Machine-learning estimates, not calculations

formula  method  remark  work of separation [J/m²]
Y3Ge4 (001)/TlInTe2 (100)  ML-r2SCAN+rVV10  this method failed a lab check: work of separation  0.92
Ta(110) on TaN(10−10) (tungsten carbide structure)  ML-r2SCAN+rVV10  this method has passed no lab check, and failed one on pairs that react  4.15